Machine-learning estimates for possibly hypothetical materials (not calculations):

ML-r2SCAN run on CdNbO3F in P21/m, #11 finished: mh* = 4.8 m_e
ML-r2SCAN+rVV10 run on Cs2LiLaNdSe5 in P21, #4 finished: mh* = 1.96 m_e
ML-r2SCAN+U run on Ni6V2O9 in R-3, #148 finished: mh* = 10.0 m_e
ML-r2SCAN+U run on CaLaMnTiO6 in C2/c, #15 finished: mh* = 1.50 m_e
ML-r2SCAN run on K2BaCd2O6 in R-3m, #166 finished: mh* = 3.8 m_e
ML-r2SCAN+U run on Mn7V5O16 in Pm, #6 finished: mh* = 8.2 m_e
ML-r2SCAN run on ordered Hg0.2Cd0.8F2 in R-3m, #166 finished: mh* = 4.9 m_e
ML-r2SCAN run on Mg9ZnCd4S14 in P-1, #2 finished: mh* = 1.62 m_e